Estimated by a model fitted to DFT

{"compound": "anatase TiO2", "space_group": "I41/amd", "system": "Ag on Ti's site next to Si on O's site", "method": "ML-estimated HSE06", "binding energy (energy released on pairing) for (Ag_Ti-Si_O) (q = -1) from Ag_Ti (q = -3) + Si_O (q = +2) [eV]": 1.72}
{"compound": "BAs", "space_group": "F-43m", "system": "Zr migration by the interstitial mechanism, zinc-blende, charge 0", "method": "ML-r2SCAN", "migration barrier [eV]": 2.57}
{"compound": "wurtzite GaN", "system": "diffusion of the I_N-Vac_N complex, charge state +3", "method": "ML-r2SCAN", "migration barrier [eV]": 3.99}
{"compound": "4H-SiC", "system": "diffusion of the H_C-Vac_C complex, charge state -1", "method": "ML-estimated r2SCAN", "migration barrier [eV]": 2.82}
{"compound": "InGaZnO4", "space_group": "P2/m", "system": "P on Ga's site next to interstitial Cr, an ordered alloy", "method": "estimated HSE06", "remark": "shallow levels aren't counted", "(3+/4+) charge transition level above the VBM [eV]": 1.37}
{"compound": "β-Ga2O3", "system": "Cl_i–H_i center", "method": "surrogate HSE06", "binding energy (energy released on pairing) for (Cl_i-H_i) (q = +2) from Cl_i (q = +1) + H_i (q = +1) [eV]": -0.03}
{"compound": "hexagonal La2O3", "system": "Mn_La–Cr_i center", "method": "ML-HSE06", "binding energy (energy released on pairing) for (Mn_La-Cr_i) (q = -2) from Mn_La (q = -2) + Cr_i (q = 0) [eV]": 1.23}
{"compound": "o-HfO2", "space_group": "Pca21", "system": "Mn_Hf–W_Hf center", "method": "ML-estimated HSE06", "remark": "shallow levels aren't counted", "(7-/6-) charge transition level above the VBM [eV]": 5.67}
{"compound": "zinc-blende ZnSe", "system": "defect pair of a B substitutional on Zn and a W substitutional on Zn", "method": "estimated HSE06", "remark": "shallow levels aren't counted", "(2+/3+) charge transition level below the CBM [eV]": 1.62}
{"compound": "bixbyite In2O3", "system": "interstitial N (N_i) diffusion, charge state -3", "method": "ML-r2SCAN", "migration barrier [eV]": 2.09}
{"compound": "zinc blende GaSb", "space_group": "F-43m", "system": "Be_Ga–C_Ga center", "method": "ML-predicted HSE06", "binding energy (energy released on pairing) for Fermi energy at the valence band edge [eV]": 0.19}
{"compound": "monoclinic ZrO2", "space_group": "P21/c", "system": "Ge_Zr–In_Zr center", "method": "ML-predicted HSE06", "binding energy (energy released on pairing) for (Ge_Zr-In_Zr) (q = +1) from Ge_Zr (q = +1) + In_Zr (q = 0) [eV]": 0.42}
{"compound": "c-Si", "system": "N_Si–Cu_i center", "method": "ML-estimated HSE06", "binding energy (energy released on pairing) for (N_Si-Cu_i) (q = 0) from N_Si (q = -1) + Cu_i (q = +1) [eV]": 1.51}
{"compound": "zinc blende AlAs", "system": "interstitial W (W_i) diffusion, charge state 0", "method": "ML-estimated HSE06", "migration barrier [eV]": 1.73}
{"compound": "cuprite Cu2O", "system": "interstitial Br (Br_i) diffusion, charge state -1", "method": "ML-r2SCAN", "migration barrier [eV]": 0.28}
{"compound": "low quartz (SiO2)", "system": "N_O–Cu_i center", "method": "surrogate HSE06", "remark": "shallow levels aren't counted", "(+/2+) charge transition level above the VBM [eV]": 0.73}
{"compound": "CaF2", "space_group": "Fm-3m", "system": "Sc_Ca–H_i center", "method": "ML-HSE06", "binding energy (energy released on pairing) for Fermi energy at the conduction band edge [eV]": -0.29}
{"compound": "zinc blende Si0.5Ge0.5", "space_group": "F-43m", "system": "B_Si–Ni_i center, ordered alloy", "method": "surrogate HSE06", "binding energy (energy released on pairing) for (B_Si-Ni_i) (q = 0) from B_Si (q = -1) + Ni_i (q = +1) [eV]": 0.52}
{"compound": "corundum (Al2O3)", "system": "F_O–Te_O center", "method": "ML-HSE06", "binding energy (energy released on pairing) for Fermi energy at the conduction band edge [eV]": 1.39}
{"compound": "2H-WS2", "space_group": "P63/mmc", "system": "Al on W's site next to Ta on W's site", "method": "ML-estimated HSE06", "binding energy (energy released on pairing) for (Al_W-Ta_W) (q = -4) from Al_W (q = -3) + Ta_W (q = -1) [eV]": -1.59}
{"compound": "cubic Y2O3", "system": "As_O–Ca_Y center", "method": "estimated HSE06", "binding energy (energy released on pairing) for neutral pair from neutral constituents [eV]": 2.5}
{"compound": "cubic diamond (C)", "system": "N_C–Pd_C center", "method": "ML-predicted HSE06", "binding energy (energy released on pairing) for (N_C-Pd_C) (q = +1) from N_C (q = +1) + Pd_C (q = 0) [eV]": 2.19}
{"compound": "cubic Sc2O3", "space_group": "Ia-3", "system": "Te on O's site next to a vacancy of O", "method": "ML-estimated HSE06", "remark": "shallow levels aren't counted", "(2-/-) charge transition level above the VBM [eV]": 5.56}
{"compound": "zinc blende GaAs", "system": "Mo_Ga–Ti_Ga center", "method": "ML-predicted HSE06", "binding energy (energy released on pairing) for neutral pair from neutral constituents [eV]": 0.27}
{"compound": "wurtzite BeO", "system": "interstitial P (P_i) diffusion, charge state +3", "method": "surrogate HSE06", "migration barrier [eV]": 2.44}
{"compound": "2H-WSe2", "system": "Na_W–Re_W center", "method": "ML-estimated HSE06", "binding energy (energy released on pairing) for (Na_W-Re_W) (q = -1) from Na_W (q = -2) + Re_W (q = +1) [eV]": 1.14}
{"compound": "MgO", "space_group": "Fm-3m", "system": "Y migration by the interstitial mechanism, rock-salt, charge +3", "method": "ML-predicted r2SCAN", "migration barrier [eV]": 3.02}
{"compound": "ordered Hf0.5Zr0.5O2", "space_group": "Pc", "system": "Fe_Hf–Co_i center, ordered alloy", "method": "ML-estimated HSE06", "remark": "shallow levels aren't counted", "(3+/4+) charge transition level below the CBM [eV]": 5.19}
{"compound": "zinc blende GaP", "system": "In_Ga–Li_Ga center", "method": "surrogate HSE06", "remark": "shallow levels aren't counted", "(2-/-) charge transition level above the VBM [eV]": 0.58}
{"compound": "diamond-cubic Ge", "space_group": "Fd-3m", "system": "Bi on Ge's site next to interstitial N", "method": "estimated HSE06", "binding energy (energy released on pairing) for neutral pair from neutral constituents [eV]": 0.95}
{"compound": "rutile GeO2", "space_group": "P42/mnm", "system": "K_Ge–Vac_O center", "method": "ML-estimated HSE06", "binding energy (energy released on pairing) for Fermi energy at the conduction band edge [eV]": 1.65}
{"compound": "orthorhombic Si2N2O", "system": "interstitial Ta (Ta_i) diffusion, charge state +1", "method": "surrogate r2SCAN", "migration barrier [eV]": 0.88}